Surrogate-model predictions

orthorhombic titanium monosilicide (001)/hexagonal zirconium(0001) by ML-estimated r2SCAN+rVV10 => ideal work of separation (W_sep) 3.41 J/m²
orthorhombic CaTi₂O₄(021)/tetragonal tungsten disilicide (001) by ML-estimated r2SCAN+rVV10 => ideal work of separation (W_sep) 3.07 J/m²
La(001) on ZrC(110) (rock salt structure) by ML-estimated r2SCAN+rVV10 (remark: this method has passed no lab check, and failed one on pairs that react) => separation work 3.38 J/m²
hexagonal lanthanum(0001)/cubic gallium phosphide (111)A by ML-estimated r2SCAN+rVV10 (remark: this method failed a lab check: work of separation) => ideal work of separation (W_sep) 2.47 J/m²
tantalum(110)–Sc-terminated scandium diboride (0001) interface by ML-estimated r2SCAN+rVV10 (remark: this method has passed no lab check, and failed one on pairs that react) => separation work 3.59 J/m²
cubic BaMoO₃(111)/fcc silver(110) by ML-estimated r2SCAN+rVV10 => ideal work of separation (W_sep) 1.82 J/m²
β-Mo₂N(101)/columbite magnesium niobate (100) by ML-estimated r2SCAN+rVV10 (remark: this method failed a lab check: work of separation) => ideal work of separation (W_sep) 1.99 J/m²
cubic YbHg(110)/cubic ScNiSb(110) by ML-estimated r2SCAN+rVV10 (remark: this method failed a lab check: work of separation) => ideal work of separation (W_sep) 1.96 J/m²